# Predictions of a model fitted to DFT

- monoclinic Rh₂Pt₆Zn in C2/m: ML-DFT (r2SCAN) solar absorptance α_s (opaque) 24 %
- tetragonal Zr₂Ni₂Ir in P4/mbm: ML-DFT (r2SCAN) solar absorptance α_s (opaque) 42 %
- tetragonal Sn₄AsS₅ in I4/m: ML-r2SCAN+rVV10 solar absorptance α_s (opaque) 50 %
- orthorhombic La₅Ag₂Ga₂ in Cmce: ML-DFT (r2SCAN) solar absorptance α_s (opaque) 39 %
- HfZrTi6S16 in R-3m: ML-r2SCAN+rVV10 solar absorptance α_s (opaque) 61 %
- rhombohedral Ca₂SiNi₁₂P₄ in R3: ML-DFT (r2SCAN) solar absorptance α_s (opaque) 42 %
- orthorhombic Y₅Pd₆Ga in Immm: ML-DFT (r2SCAN) solar absorptance α_s (opaque) 38 %
- PPdCu in Pmm2: ML-DFT (r2SCAN) solar absorptance α_s (opaque) 44 %